Surrogate-model predictions for known or invented materials

ML-DFT (r2SCAN) predicts that K1 Pd2 Se3 (space group P-3m1) (T = 300 K) has an upper cut-off frequency enclosing 90% of the integrated spectral thermal conductivity κ(ω) of 99 cm⁻¹.

ML-DFT (r2SCAN) gives Ce2 Co1 S5 Sr1 (space group I4/mcm) (T = 300 K) an upper cut-off frequency enclosing 90% of the integrated spectral thermal conductivity κ(ω) of 146 cm⁻¹.

ML-DFT (r2SCAN) predicts that lanthanum orthoniobate (space group P6₂22) (T = 300 K) has an upper cut-off frequency enclosing 90% of the integrated spectral thermal conductivity κ(ω) of 221 cm⁻¹.

ML-r2SCAN+U gives CdMnFeO4 (space group C2/c) (at 300 K) an upper cut-off frequency enclosing 90% of the integrated spectral thermal conductivity κ(ω) of 183 cm⁻¹.

ML-r2SCAN+rVV10 gives Cs2KRb3Ca2SnS9 (space group C2/m) (at 300 K) an upper cut-off frequency enclosing 90% of the integrated spectral thermal conductivity κ(ω) of 94 cm⁻¹.

ML-DFT (r2SCAN) gives Bi3(TeO6)(BO3) (space group P63) (at 300 K) an upper cut-off frequency enclosing 90% of the integrated spectral thermal conductivity κ(ω) of 133 cm⁻¹.

ML-DFT (r2SCAN) predicts that Au1 Ba2 Nb1 O6 (space group P6₃/mmc) (T = 300 K) has an upper cut-off frequency enclosing 90% of the integrated spectral thermal conductivity κ(ω) of 241 cm⁻¹.

ML-r2SCAN+rVV10 gives Al2 Ga7 Se10 (space group P1) (T = 300 K) an upper cut-off frequency enclosing 90% of the integrated spectral thermal conductivity κ(ω) of 70.9 cm⁻¹.

ML-DFT (r2SCAN) gives Hf1 Lu2 O5 (space group P-31m) (T = 300 K) an upper cut-off frequency enclosing 90% of the integrated spectral thermal conductivity κ(ω) of 162 cm⁻¹.

ML-DFT (r2SCAN) predicts that Li2CuNbS4 (space group I-4) (at 300 K) has an upper cut-off frequency enclosing 90% of the integrated spectral thermal conductivity κ(ω) of 88 cm⁻¹.

ML-DFT (r2SCAN) gives Ag1 Au1 F7 (space group Pnma) (T = 300 K) an upper cut-off frequency enclosing 90% of the integrated spectral thermal conductivity κ(ω) of 160 cm⁻¹.

ML-r2SCAN+U gives Ca3 Ni1 O9 Sb2 (space group P6₃/mmc) (T = 300 K) an upper cut-off frequency enclosing 90% of the integrated spectral thermal conductivity κ(ω) of 279 cm⁻¹.

ML-r2SCAN+U gives Ni2 O6 W1 (space group Pc) (T = 300 K) an upper cut-off frequency enclosing 90% of the integrated spectral thermal conductivity κ(ω) of 168 cm⁻¹.

ML-DFT (r2SCAN) predicts that O13 P2 Sn5 (space group Cm) (T = 300 K) has an upper cut-off frequency enclosing 90% of the integrated spectral thermal conductivity κ(ω) of 156 cm⁻¹.

ML-r2SCAN+U gives Mg6Mn6PdO20 (space group Cmc21) (at 300 K) an upper cut-off frequency enclosing 90% of the integrated spectral thermal conductivity κ(ω) of 199 cm⁻¹.

ML-r2SCAN+rVV10 gives MgSb2Se4 (space group R-3m) (at 300 K) an upper cut-off frequency enclosing 90% of the integrated spectral thermal conductivity κ(ω) of 111 cm⁻¹.

ML-DFT (r2SCAN) predicts that C1 F2 Gd2 (space group P-3m1) (T = 300 K) has an upper cut-off frequency enclosing 90% of the integrated spectral thermal conductivity κ(ω) of 194 cm⁻¹.

ML-DFT (r2SCAN) gives Cr1 Ge1 S4 Tl2 (space group Pmn2₁) (T = 300 K) an upper cut-off frequency enclosing 90% of the integrated spectral thermal conductivity κ(ω) of 143 cm⁻¹.

ML-DFT (r2SCAN) predicts that Bi2 Cl1 O4 Y1 (space group P4/mmm) (T = 300 K) has an upper cut-off frequency enclosing 90% of the integrated spectral thermal conductivity κ(ω) of 308 cm⁻¹.

ML-r2SCAN+rVV10 gives Mo3 Pt1 Se6 Te2 (space group P-6m2) (T = 300 K) an upper cut-off frequency enclosing 90% of the integrated spectral thermal conductivity κ(ω) of 109 cm⁻¹.

ML-r2SCAN+U gives Cr1 F6 In1 Mn1 (space group P312) (T = 300 K) an upper cut-off frequency enclosing 90% of the integrated spectral thermal conductivity κ(ω) of 255 cm⁻¹.

ML-r2SCAN+rVV10 gives Cs2 Gd6 N2 S7 (space group C2/m) (T = 300 K) an upper cut-off frequency enclosing 90% of the integrated spectral thermal conductivity κ(ω) of 129 cm⁻¹.

ML-DFT (r2SCAN) gives Sr3W2O9 (space group R-3c) (at 300 K) an upper cut-off frequency enclosing 90% of the integrated spectral thermal conductivity κ(ω) of 298 cm⁻¹.

ML-DFT (r2SCAN) gives BiGa3(LaO3)4 (space group R32) (at 300 K) an upper cut-off frequency enclosing 90% of the integrated spectral thermal conductivity κ(ω) of 258 cm⁻¹.